Approximate values: calculated results with some random noise added.

Applied to Cr migration by the vacancy mechanism in Ti (P63/mmc, hcp, on Ti's site, paired with a vacancy of Ti), approximate DFT (r2SCAN) gives the E_bind of the vacancy-impurity complex (attractive if > 0) as 0.15 eV.
Next is Pd migration by the vacancy mechanism in Al (Fm-3m, fcc, on Al's site, paired with a vacancy of Al), where approximate DFT (r2SCAN) puts the E_bind of the vacancy-impurity complex (attractive if > 0) at 0.05 eV.
Modelling Ti migration by the vacancy mechanism in Ir (Fm-3m, fcc, on Ir's site, paired with a vacancy of Ir) with approximate DFT (r2SCAN), one finds that the E_bind of the vacancy-impurity complex (attractive if > 0) is -0.3 eV.
For Mg migration by the vacancy mechanism in W (Im-3m, bcc, on W's site, paired with a vacancy of W), the E_bind of the vacancy-impurity complex (attractive if > 0) at the approximate DFT (r2SCAN) level of theory is about 0.21 eV.
Here the E_bind of the vacancy-impurity complex (attractive if > 0) for Mn migration by the vacancy mechanism in Ta (Im-3m, bcc, on Ta's site, paired with a vacancy of Ta) is given by approximate DFT (r2SCAN) as 0.28 eV.
Approximate DFT (r2SCAN) predicts the E_bind of the vacancy-impurity complex (attractive if > 0) for In migration by the vacancy mechanism in Mo (Im-3m, bcc, on Mo's site, paired with a vacancy of Mo) to be 0.7 eV.
For reference, the approximate DFT (r2SCAN) E_bind of the vacancy-impurity complex (attractive if > 0) for diffusion of the W_Ru-V_Ru complex in elemental ruthenium (Ru) is about 0.1 eV.
According to approximate DFT (r2SCAN), the E_bind of the vacancy-impurity complex (attractive if > 0) for diffusion of the Mg_Ru-V_Ru complex in elemental ruthenium (Ru) equals about 0.36 eV.
Based on approximate DFT (r2SCAN), the E_bind of the vacancy-impurity complex (attractive if > 0) for diffusion of the Pd_Pt-V_Pt complex in platinum (Pt) is estimated at -0.01 eV.
Turning to diffusion of the Al_Au-V_Au complex in gold (Au), the approximate DFT (r2SCAN) E_bind of the vacancy-impurity complex (attractive if > 0) amounts to about 0.07 eV.
The approximate DFT (r2SCAN) E_bind of the vacancy-impurity complex (attractive if > 0) for diffusion of the Zn_Au-V_Au complex in gold (Au) is about 0.0 eV.
Note that the approximate DFT (r2SCAN) E_bind of the vacancy-impurity complex (attractive if > 0) for diffusion of the Mg_Pt-V_Pt complex in platinum (Pt) is about -0.09 eV.
Within approximate DFT (r2SCAN), the E_bind of the vacancy-impurity complex (attractive if > 0) for Ga migration by the vacancy mechanism in Ag (Fm-3m, fcc, on Ag's site, paired with a vacancy of Ag) comes to 0.10 eV.
Estimated E_bind of the vacancy-impurity complex (attractive if > 0) for diffusion of the W_Ti-V_Ti complex in hcp titanium (P6₃/mmc) (approximate DFT (r2SCAN)): about 0.17 eV.
Density functional theory with approximate DFT (r2SCAN) puts the E_bind of the vacancy-impurity complex (attractive if > 0) for diffusion of the Ag_Mo-V_Mo complex in molybdenum (Mo) at about 0.6 eV.
The short answer is that the approximate DFT (r2SCAN) E_bind of the vacancy-impurity complex (attractive if > 0) for diffusion of the Ti_Ag-V_Ag complex in metallic silver (Ag) is about 0.0 eV.
The approximate DFT (r2SCAN) value of the E_bind of the vacancy-impurity complex (attractive if > 0) for diffusion of the Pt_Au-V_Au complex in gold (Au) is 0.0 eV.
Going by approximate DFT (r2SCAN), the E_bind of the vacancy-impurity complex (attractive if > 0) for Nb migration by the vacancy mechanism in Ag (Fm-3m, fcc, on Ag's site, paired with a vacancy of Ag) should be 0.07 eV.
